Compound, Space group, Case, Method, Remark, Result
Rb2NiSn2, Cmcm, -, ML-r2SCAN+rVV10, -, mean lattice thermal conductivity with one isotope of each element at 300 K by the Boltzmann equation in r2SCAN 0.7 W/(m K)
"amorphous Te-Ge-Sb (13 at.% Ge and 6 at.% Sb, balance Te)", -, -, ML-r2SCAN+rVV10, a learned potential made the glass, density 5.6 g/cm³
Sn in Ta at 850 K, -, -, ML-r²SCAN, -, free energy of segregation to grain boundaries -0.4 eV
Sn0.9Er0.1O1.19N0.51 on a GaN substrate, -, -, ML-r2SCAN with hybrid band edges, a learned potential made the glass; this method failed a lab check; 4f levels left out, electron barrier -0.8 eV
PrTeCl, Pmmn, -, ML-HSE06+D3, 4f levels left out, estimated band gap 1.9 eV
Rh5Si, C2/m, (011) surface plane, ML-RPBE, -, work function 4.6 eV
Sn2AuSO12, Cc, -, ML-r2SCAN+rVV10, -, mean electron effective mass 10 m_e
Hf6Zr2C, R3m, -, ML-r²SCAN, -, plasma energy in r2SCAN 2.3 eV
cubic MgAl2O4 (110)/cubic CdSe (110) heterojunction, -, -, ML-r2SCAN+rVV10 with HSE06 band edges, -, valence offset (film less substrate) -2.3 eV
amorphous Ge27Se41S32, -, -, an ML model of a learned potential, -, density 3.2 g/cm³
RbIn11Ni2Sn, Cmc21, -, ML-r²SCAN, -, bulk modulus 46 GPa
Ra2YBiO6, Fm-3m, -, ML-r²SCAN, -, formation energy -2.6 eV/atom
TiZn5Ga3Ag7Bi12, R-3m, -, ML-r²SCAN, -, plasma frequency 3.5 eV
orthorhombic MgTe2O5 (010)/tetragonal HgCdTe2 (112) [zincblende (110)] heterojunction, -, -, ML-r2SCAN+rVV10 with HSE06 band edges, -, valence offset (film less substrate) -1.3 eV
SnAl2, Fd-3m, (331) surface plane, ML-r²SCAN, -, work function 4.1 eV
Ba2Sr2YInO2, Pnma, -, ML-r2SCAN+rVV10, -, formation energy -1.7 eV/atom
C7H16N2O4, P21, (001) surface, ML-r²SCAN, -, surface energy 0.2 J/m2
TlLaTe2, R-3m, -, ML-r2SCAN+rVV10, -, mean lattice thermal conductivity with one isotope of each element at 300 K by the Boltzmann equation in r2SCAN 1.2 W/(m K)
Mo with In in solid solution (450 K), -, -, ML-r²SCAN, -, free energy of segregation to grain boundaries -1.0 eV
Mg2LuSbN4, Pmn21, Mg_{Lu}, ML-r2SCAN with HSE06 band edges, further charges may be stable, transition level above valence band (0/-1) 0.8 eV
Al with Cd in solid solution (650 K), -, -, ML-r²SCAN, -, free energy of segregation to grain boundaries -0.4 eV
W (110) on a TiO2-terminated SrTiO3 (001) (cubic perovskite type) substrate, -, -, ML-r2SCAN+rVV10 with HSE06 band edges, -, electron barrier 0.2 eV
SrLaPdAu, F-43m, -, ML-r²SCAN, -, plasma frequency 4.9 eV
W3Zn/ZrO2, -, -, ML-r²SCAN, a learned potential made the glass; this method failed a lab check, effective work function 4.0 eV
tetragonal Pd4Se (100) grown on cubic Cu (100), -, -, ML-r2SCAN+rVV10, this method failed a lab check, work of separation 3.4 J/m²
NbTe8W2Au3, P-43m, -, "ML-HSE06, on the structure from r2SCAN+rVV10", -, electronic permittivity in HSE06 12
Os (0001) on a TaSi2 (11−21) (C40 type) substrate, -, -, ML-r2SCAN+rVV10, this method failed a lab check, work of separation 4.9 J/m²
C, P63/mmc, dilute B_{C}, ML-r2SCAN+rVV10, -, heat of solution from its element 1.0 eV
SnTe2, Pa-3, (211) surface plane, ML-r2SCAN+rVV10, -, surface energy 0.2 J/m2
"crystalline Nb3VN4/Al2O3, interfacial oxygen 2 nm⁻²", -, -, ML-r²SCAN, a learned potential made the glass, unrelaxed work of separation 2.6 J/m²
Rh5W, Cmmm, (110) surface plane, ML-RPBE, -, adsorption energy of S by RPBE -2.2 eV
Sc6Ni2Al, Immm, -, ML-r²SCAN, -, phonon-limited resistivity at 300 K 196 μΩ cm